Formula & Space group & Theory & Remark & Highest-frequency Γ mode without LO–TO splitting [cm⁻¹] \\
\hline
triclinic Ba$_{4}$PuSc$_{2}$CuO$_{11}$ & P1, no. 1 & ML-r2SCAN+U & without LO-TO splitting & 715 \\